## YNi2Ga4 in P3_1
ML-r²SCAN results
interband ε2 at 1.25 eV: 28.9

## SrHfSc2Sn2Te6 in Cm
ML-r2SCAN+rVV10 results
interband ε2 at 1.25 eV: 7.7

## V5Co4Pd in P4/mmm
ML-r²SCAN results
interband ε2 at 1.25 eV: 33.2

## Sr3Li3Ta4O13 in C2
ML-r²SCAN results
interband ε2 at 1.25 eV: 0.63